NiZn4InGaO8 (R3m) by ML-r²SCAN => estimated E<sub>gap</sub> 0.48 eV
cubic Cr (Pm-3n, #223), dilute Y solute by ML-r²SCAN => solution energy referenced to the solute's elemental chemical potential 3.79 eV
CrAlSbO6 (P42nm, #102), for T = 300 K by ML-r2SCAN+U => κ<sub>L</sub> (isotopically pure) 20.5 W/mK
Y13.2Si10.6Hf9.5Pb3.3O63.4 glass by ML-r²SCAN (remark: a learned potential made the glass) => DC dielectric constant 14.4